Machine-learning estimates, not calculations

With ML-r²SCAN+rVV10, we obtain for Os (0001) on scheelite-type LiYF₄ (101) (remark: this method failed a lab check: a work of adhesion's change between two substrates) a reversible work per unit area to separate the interface into two free surfaces of 0.64 J m⁻².
Calculations on CuZn (110) on aluminium diboride-type YB₂ (10−11) with ML-r²SCAN+rVV10 (remark: this method has passed no lab check, and failed one on pairs that react) yield a reversible work per unit area to separate the interface into two free surfaces of 2.59 J m⁻².
Calculations on a Pm-3m FeRh (100)/P2₁3 OsSi (100) stack with ML-r²SCAN+rVV10 (remark: this method failed a lab check: work of separation) yield a work per unit area to separate the interface into two free surfaces of 4.48 J m⁻².
With ML-r²SCAN+rVV10, we obtain for Pd (111) on SiC (11−20) (4H type) (remark: this method failed its lab check) a reversible work per unit area to separate the interface into two free surfaces of 3.76 J m⁻².
With ML-r²SCAN+rVV10, we obtain for a Fm-3m NdTe (100)/Pm-3m ScAl₃ (100) stack a work per unit area to separate the interface into two free surfaces of 1.28 J m⁻².
Calculations on R-3m B13C2(01-12) on P63/mmc Pt2B(0001) with ML-r²SCAN+rVV10 yield a work per unit area to separate the interface into two free surfaces of 4.24 J m⁻².
Calculations on a Pm-3m RuAl (110)/P2₁/m Nb₂Se₃ (10-1) stack with ML-r²SCAN+rVV10 yield a work per unit area to separate the interface into two free surfaces of 1.69 J m⁻².
With ML-r²SCAN+rVV10, we obtain for a P6₃/mmc Pm (0001)/Pnma BaBr₂ (001) stack (remark: this method failed a lab check: work of separation) a work per unit area to separate the interface into two free surfaces of 0.91 J m⁻².
With ML-r²SCAN+rVV10, we obtain for a Fm-3m TbTe (100)/P4/mmm TaRu (101) stack a work per unit area to separate the interface into two free surfaces of 2.01 J m⁻².
With ML-r²SCAN+rVV10, we obtain for a P6₃/mmc Er (10-10)/I4/mcm RbN₃ (112) stack (remark: this method failed a lab check: work of separation) a work per unit area to separate the interface into two free surfaces of 1.39 J m⁻².
Calculations on a Fm-3m LaTe (100)/Fm-3m PaAs (100) stack with ML-r²SCAN+rVV10 yield a work per unit area to separate the interface into two free surfaces of 1.06 J m⁻².
Calculations on a Pbcn V₂C (110)/Pnma Ni₂Si (001) stack with ML-r²SCAN+rVV10 yield a work per unit area to separate the interface into two free surfaces of 5.37 J m⁻².
With ML-r²SCAN+rVV10, we obtain for a R-3m KLaTe₂ (01-12)/Pnnm RuSb₂ (010) stack a work per unit area to separate the interface into two free surfaces of 0.64 J m⁻².
Calculations on a Cmcm CaSO₄ (100)/I4/mmm La₂O₂Te (101) stack with ML-r²SCAN+rVV10 yield a work per unit area to separate the interface into two free surfaces of 0.54 J m⁻².
Calculations on Fm-3m PrH2(110) on Pm-3m AuZn(100) with ML-r²SCAN+rVV10 yield a work per unit area to separate the interface into two free surfaces of 1.95 J m⁻².
With ML-r²SCAN+rVV10, we obtain for a Pm-3m Ba₃SnO (100)/Im-3m Ir₃Ge₇ (100) stack a work per unit area to separate the interface into two free surfaces of 1.93 J m⁻².
With ML-r²SCAN+rVV10, we obtain for a C2/c Y₂GeO₅ (20-1)/F-43m CdTe (110) stack a work per unit area to separate the interface into two free surfaces of 0.57 J m⁻².
With ML-r²SCAN+rVV10, we obtain for P63/mmc Os(10-11) on Pna21 ZnGeN2(100) (remark: this method failed a lab check: work of separation) a work per unit area to separate the interface into two free surfaces of 3.31 J m⁻².
With ML-r²SCAN+rVV10, we obtain for Li (110) on berlinite-type AlPO₄ (10−12) (remark: this method failed a lab check: a work of adhesion's change between two substrates) a reversible work per unit area to separate the interface into two free surfaces of 1.78 J m⁻².
With ML-r²SCAN+rVV10, we obtain for a Fm-3m CoSi₂ (111)/I4/mmm La₂BiO₂ (101) stack a work per unit area to separate the interface into two free surfaces of 1.49 J m⁻².
With ML-r²SCAN+rVV10, we obtain for an Amm2 KNbO₃ (010)/P-4m2 AlInP₂ (100) [zincblende (110)] stack a work per unit area to separate the interface into two free surfaces of 1.48 J m⁻².
Calculations on a Pm-3m YAg (110)/Fm-3m LiBr (100) stack with ML-r²SCAN+rVV10 (remark: this method failed a lab check: work of separation) yield a work per unit area to separate the interface into two free surfaces of 0.45 J m⁻².
Calculations on P63/mmc Nb4AlC3(0001) on P42/mnm SnO2(100) with ML-r²SCAN+rVV10 (remark: this method failed a lab check: work of separation) yield a work per unit area to separate the interface into two free surfaces of 4.02 J m⁻².
Calculations on a P4/nmm LaOBr (001)/I4/mcm TlSe (211) stack with ML-r²SCAN+rVV10 yield a work per unit area to separate the interface into two free surfaces of 0.21 J m⁻².
Calculations on a P6₃/mmc Re (10-10)/Pnma Sr₂Ge (001) stack with ML-r²SCAN+rVV10 (remark: this method failed a lab check: work of separation) yield a work per unit area to separate the interface into two free surfaces of 2.27 J m⁻².
With ML-r²SCAN+rVV10, we obtain for an I4/mcm TlInSe₂ (100)/I4/mmm BaO₂ (110) stack a work per unit area to separate the interface into two free surfaces of 0.27 J m⁻².
With ML-r²SCAN+rVV10, we obtain for Fm-3m Cu(100) on P21/m Ir4Si5(001) a work per unit area to separate the interface into two free surfaces of 3.17 J m⁻².
With ML-r²SCAN+rVV10, we obtain for Rh(001) on V-ended SrVO3(001) (cubic perovskite structure) (remark: this method has passed no lab check, and failed one on pairs that react) a reversible work per unit area to separate the interface into two free surfaces of 2.16 J m⁻².
With ML-r²SCAN+rVV10, we obtain for a P6₃/mmc Zr₂InN (0001)/P6₃/mmc Cr₂AlC (10-10) stack a work per unit area to separate the interface into two free surfaces of 3 J m⁻².
Calculations on I4/mmm MoSi2(101) on Pnma Cr3C(010) with ML-r²SCAN+rVV10 yield a work per unit area to separate the interface into two free surfaces of 5.4 J m⁻².
With ML-r²SCAN+rVV10, we obtain for a P2₁/c As₂Se₃ (010)/P3₁21 Te (10-10) stack a work per unit area to separate the interface into two free surfaces of 0.32 J m⁻².
With ML-r²SCAN+rVV10, we obtain for I4/mmm TiAl3(112) on Pm-3n Nb3Pt(110) a work per unit area to separate the interface into two free surfaces of 3.9 J m⁻².